Surrogate-model predictions for possibly hypothetical materials (not simulated directly):

Cl(S) in BaY2S4 (barium yttrium sulfide) [No. 62] was studied in ML-r²SCAN with HSE06 band edges (remark: further charges may be stable), where its (+1/0) CTL above the VBM equals 2.63 eV. Within ML-r2SCAN meta-GGA, SrCrMg3 [Pm-3m] is found to have an estimated energy gap of 0.00 eV.